Estimates for ideal, clean interfaces

Formula	Functional	Remark	Work of separation [J/m²]
Ta₅Si₃ (110) on SiO₂ (100) [P4₁2₁2]	ML-estimated r2SCAN+rVV10	this method failed a lab check: work of separation	2.74
Nb₂GaC (0001) on MoN (11-20)	ML-estimated r2SCAN+rVV10	-	4.38